Within ML-r2SCAN, Li2NiGeO4 (P-1) (at 300 K) is found to have an isotopically pure lattice thermal conductivity of 10.5 W/(m K).
a (331)-oriented cubic ScCu6O8I surface (Fm-3m, #225) was studied in ML-RPBE, where its adsorption energy of CO by RPBE equals -0.76 eV.
A N self-interstitial (N_i) in trigonal TaBa2N3 (P-3, #147) was studied in ML-HSE06 (remark: further charges may be stable), where its transition level above valence band (0/-1) equals 1.83 eV.
tetragonal GaCuNiLaGe (P4/nmm, #129) was studied in ML-r2SCAN, where its shear modulus equals 44.8 GPa.